Surrogate-model predictions for real and hypothetical materials (not simulated directly).

At the ML-r2SCAN level, melt-quenched amorphous SiAlZrON (18.1 at.% Si, 13.9 at.% Al, 5.6 at.% Zr, 50.5 at.% O and 11.9 at.% N) (remark: a learned potential made the glass) shows a static dielectric constant of 8.

According to ML-r2SCAN, a film of Hf on Ge(111) has an interfacial energy σ of -1.0 J m⁻².

According to ML-r2SCAN, a (10-17) slab of hexagonal TbHf (space group P-6m2) has a surface energy γ of 1.3 J m⁻².

According to ML-r2SCAN, a film of Mo3Ge on diamond(111) has an interfacial energy σ of 3.6 J m⁻².